# Neural-network predictions for materials that may not exist (not simulated directly)

Formula  Theory  Interface energy [J/m²]
MoNi3 on Si(001)  ML-r²SCAN  -0.30
SrVO3/InAs(110) stack  ML-r²SCAN  0.15
Ti2AlN/diamond(110) stack  ML-r²SCAN  1.66
AuZn/ZnO(000-1) stack  ML-r²SCAN  0.77
LaOs2/AlGaN2(0001) stack  ML-r²SCAN  0.45
ZrSi2/ZnTe(110) stack  ML-r²SCAN  0.57
ZrNi3/AlP(110) stack  ML-r²SCAN  0.77
TiAl/AlGaN2(10-10) stack  ML-r²SCAN  0.12